formula & symmetry & functional & result \\
\hline
Ba$_4$Ca$_2$Zn$_3$Re$_9$Sn$_{12}$ & P$\bar{4}$m2 & ML-DFT-r2SCAN & elastic constant (C33) 125 GPa \\
intermetallic MgLa$_4$Sn$_4$ & I4/mmm & ML-DFT-r2SCAN & interband ε2 (2 eV) 18.5 \\